Task: estimate the ML-r²SCAN result for triclinic La$_{4}$SbO$_{4}$I [P$\bar{1}$, No. 2] (remark: without LO-TO splitting).
Answer: highest zone-center phonon frequency 476 cm-1

Q: What does ML-r²SCAN give for a largely disordered SnZr gate electrode on zirconia, with 2 O/nm² at the interface (remark: a learned potential made the glass; this method failed a lab check)?
A: The effective work function is 3.7 eV.